ML-r²SCAN gives the Ta-Mn-Ru compound Ta4Mn3Ru (Pmmm) a C_abs/V of a small sphere in water (700–1350 nm) of 2.9 μm²/μm³.